ThU₂Si₂C (001) surface (space group P4/mmm, no. 123); ML-RPBE; E_ads of CO (RPBE) -1.4 eV
Li2PtSi3 (space group P63/mmc), (10-10) surface; ML-RPBE; E_ads(H) from RPBE -0.3 eV
MnAl₃Fe₃Pd₆Pt₁₈ (space group P3m1, no. 156); ML-DFT (PBEsol); predicted band gap 0.0 eV
BaS (space group Pnma, no. 62), substitutional As on the S site (As_S); ML-r²SCAN+rVV10 with HSE06 band edges (remark: further charges may be stable); (0/+) level relative to the valence band maximum 0.8 eV
aluminum gallium hafnium oxide glass (Ga/(Al+Ga+Hf) = 0.35, Hf/(Al+Ga+Hf) = 0.24); ML-r²SCAN+rVV10 (remark: a learned potential made the glass); E_form -2.9 eV atom⁻¹
amorphous Sn69Hf17Co14 oxide; ML-r²SCAN+rVV10 (remark: a learned potential made the glass); Young modulus 130 GPa
Ba₂GeO₄ (space group P4₂/mcm, no. 132); an ML model of an optimally tuned hybrid with spin-orbit coupling; predicted band gap 6.1 eV
Tl₃Hf/amorphous SiO₂ interface; ML-r2SCAN meta-GGA (remark: a learned potential made the glass); unrelaxed W_ad 0.2 J/m2
CaMn₂ZnPd₄Rh (space group P6̄m2, no. 187); ML-r2SCAN meta-GGA; predicted band gap 0.0 eV
RbV(SF₄)₂ (space group R3̄, no. 148), evaluated at temperature T = 300 K; ML-r²SCAN+U; isotopically pure κ_ph 0.8 W m-1 K-1
Mg₂Si₉Ge₅As₂P₄ (011̄) surface (space group P1̄, no. 2); ML-r2SCAN meta-GGA; adsorption energy of NH₃ calculated with the r²SCAN functional -1.4 eV
SrMgNiY₂ (space group I4̄m2, no. 119); ML-r2SCAN meta-GGA; predicted band gap 0.0 eV